Surrogate-model predictions

At the estimated r²SCAN level, vacancy-assisted diffusion of substitutional boron on hafnium sites in polar orthorhombic HfO2 (q = -5) shows a migration barrier of 2.18 eV.

At the surrogate HSE06 level, a pair made of strontium substituting for hafnium and an oxygen self-interstitial in HfZrO4 in Pc, monoclinic (ordered alloy phase) (remark: shallow levels aren't counted) shows a transition level below conduction band (-2/-4) of 3.05 eV.

At the ML-HSE06 level, a pair made of aluminum substituting for silicon and calcium substituting for carbon in 4H-SiC shows a binding energy (positive if they attract) (Al_Si(-1) + Ca_C(+1) → Al_Si–Ca_C(0)) of 1.12 eV.

According to ML-predicted HSE06, a pair made of hafnium substituting for aluminum and a sodium interstitial defect in corundum (Al2O3) (remark: shallow levels aren't counted) has a transition level above valence band (+2/+1) of 6.11 eV.

At the surrogate r²SCAN level, sulfur diffusing interstitially in wurtzite GaN (q = +2) shows a migration barrier of 1.29 eV.

According to surrogate r²SCAN, vacancy-assisted diffusion of substitutional cadmium on silicon sites in diamond-cubic Si (q = -4) has a migration barrier of 1.97 eV.

According to ML-estimated HSE06, a pair made of carbon substituting for germanium and titanium substituting for germanium in alpha-quartz GeO2 has a binding energy (positive if they attract) (C_Ge(0) + Ti_Ge(0) → C_Ge–Ti_Ge(0)) of 0.22 eV.

At the ML-estimated HSE06 level, a pair made of a beryllium interstitial defect and a copper interstitial defect in β-Ga2O3 in C2/m, monoclinic shows a binding energy (positive if they attract) (between neutral defects) of 1.26 eV.

According to ML-predicted HSE06, a pair made of zinc substituting for silicon and a carbon interstitial defect in low quartz (SiO2) has a binding energy (positive if they attract) (Zn_Si(-1) + C_i(+2) → Zn_Si–C_i(+1)) of 4.81 eV.

According to surrogate HSE06, a pair made of an iron interstitial defect and an oxygen self-interstitial in monoclinic ZrO2 (remark: shallow levels aren't counted) has a transition level above valence band (-1/-2) of 4.16 eV.

At the ML-r²SCAN level, chlorine diffusing interstitially in anatase TiO2 (q = +3) shows a migration barrier of 1.36 eV.